Surrogate-model predictions

ZB GaAs, Ag at the Ga position next to interstitial Li / surrogate DFT-HSE06 / association energy (positive = bound) for (Ag$_\text{Ga}$–Li$_\text{i}$) (q = 0) formed from Ag$_\text{Ga}$ (q = -1) + Li$_\text{i}$ (q = +1) 0.53 eV
monoclinic HfZrO$_4$ in Pc, Cd at the Zr position next to F at the O position, ordered mixed crystal / surrogate DFT-HSE06 (remark: shallow levels aren't counted) / trap level E$_t$ − E$_v$ (−1/−3) 5.25 eV
tetragonal SrTiO3 in I4/mcm, Ni on Ti's site next to Y on Sr's site / surrogate DFT-HSE06 (remark: shallow levels aren't counted) / trap level E$_t$ − E$_v$ (+2/+1) 0.39 eV
Al2O3 in C2/m, As migration by the interstitial mechanism, θ-phase, charge +3 / ML-estimated DFT-HSE06 / migration barrier 1.43 eV
alpha-SnO, W at the Sn position next to interstitial Cr / surrogate DFT-HSE06 (remark: shallow levels aren't counted) / trap level E$_t$ − E$_v$ (+2/+1) 0.43 eV
diamond-cubic Ge, substitutional Se impurity next to interstitial Mn / estimated DFT-HSE06 / association energy (positive = bound) for (Se$_\text{Ge}$–Mn$_\text{i}$) (q = +3) formed from Se$_\text{Ge}$ (q = +2) + Mn$_\text{i}$ (q = +1) -0.3 eV
4H-SiC in P6$_3$mc, B at the Si position next to interstitial N / ML-predicted DFT-HSE06 / association energy (positive = bound) for neutral pair from neutral constituents 2.94 eV
hexagonal La$_2$O$_3$ in P$\bar{3}$m1, Cl at the O position next to an O-site vacancy / ML-estimated DFT-HSE06 / association energy (positive = bound) for (Cl$_\text{O}$–V$_\text{O}$) (q = +1) formed from Cl$_\text{O}$ (q = +1) + V$_\text{O}$ (q = 0) 0.07 eV
cubic Si in Fd$\bar{3}$m, interstitial vanadium diffusion, diamond-cubic, +3 charge state / surrogate DFT-r2SCAN / migration barrier 1.29 eV
2H-WSe$_2$, La at the W position next to Ti at the W position / ML-DFT-HSE06 (remark: shallow levels aren't counted) / trap level E$_t$ − E$_v$ (−2/−3) 1.33 eV
monoclinic ZrO$_2$ in P2$_1$/c, In at the Zr position next to Mn at the Zr position / estimated DFT-HSE06 (remark: shallow levels aren't counted) / trap level E$_t$ − E$_v$ (−1/−2) 2.17 eV
beta-Ga$_2$O$_3$, C at the O position next to P at the O position / estimated DFT-HSE06 (remark: shallow levels aren't counted) / trap level E$_t$ − E$_v$ (+5/+3) 1.12 eV
InGaZnO4 in P2/m, Ca on Ga's site next to a vacancy of Ga, an ordered alloy / estimated DFT-HSE06 (remark: shallow levels aren't counted) / trap level E$_t$ − E$_v$ (+1/0) 0.62 eV
monoclinic HfO2 in P21/c, Hf on O's site next to interstitial Cu / ML-DFT-HSE06 (remark: shallow levels aren't counted) / trap level E$_t$ − E$_v$ (0/−1) 4.57 eV
ZB InP, B at the In position next to Ca at the In position / ML-predicted DFT-HSE06 / association energy (positive = bound) for Fermi energy at the valence band edge 0.18 eV
MoS2 in P63/mmc, W migration by the interstitial mechanism, bulk 2H, charge +1 / ML-DFT-r2SCAN / migration barrier 1.29 eV
trigonal SiO$_2$ in P3$_2$21, Sb$_\text{i}$ diffusion, α-quartz, +1 charge state / ML-predicted DFT-r2SCAN / migration barrier 0.56 eV
zinc-blende SiGe in F-43m, Be on Si's site next to a vacancy of Ge, an ordered alloy / surrogate DFT-HSE06 (remark: shallow levels aren't counted) / trap level E$_t$ − E$_v$ (0/−1) 0.15 eV
tetragonal GeO$_2$ in P4$_2$/mnm, Fe–vacancy pair moving on the Ge sublattice, rutile, -5 charge state / ML-estimated DFT-r2SCAN / migration barrier 2.5 eV
zinc-blende CdTe, Hf at the Cd position next to interstitial H / ML-estimated DFT-HSE06 (remark: shallow levels aren't counted) / trap level E$_t$ − E$_v$ (+3/+1) 0.54 eV
cubic ZnTe in F$\bar{4}$3m, C$_\text{i}$ diffusion, zinc-blende, neutral / estimated DFT-r2SCAN / migration barrier 0.63 eV
hexagonal GaN, Hf at the Ga position next to Lu at the Ga position / estimated DFT-HSE06 / association energy (positive = bound) for neutral pair from neutral constituents 0.07 eV
rock-salt MgO, oxygen divacancy / estimated DFT-HSE06 (remark: shallow levels aren't counted) / trap level E$_t$ − E$_v$ (+4/+3) 1.9 eV
zinc-blende GaP, Re at the Ga position next to Sc at the Ga position / surrogate DFT-HSE06 (remark: shallow levels aren't counted) / trap level E$_t$ − E$_v$ (0/−1) 1.89 eV